Surrogate-model predictions

When a cubic Pd (100)/tetragonal PrOI (001) stack is calculated with ML-r2SCAN+rVV10 (remark: this method failed a lab check: work of separation), the work of separation is 0.74 J/m².
We ran ML-r2SCAN+rVV10 on CuPd(110) on VB(111) (CrB structure) (remark: this method has passed no lab check, and failed one on pairs that react) and found that its work of separation is 4.07 J/m².
When the MgAl2O4 (001)/Cu (001) interface is calculated with ML-r2SCAN+rVV10 (remark: this method failed a lab check: a work of adhesion's change between two substrates), the work of separation is 0.78 J/m².
When the MoC (10−11)/Be (0001) interface is calculated with ML-r2SCAN+rVV10 (remark: this method has passed no lab check, and failed one on pairs that react), the work of separation is 3.95 J/m².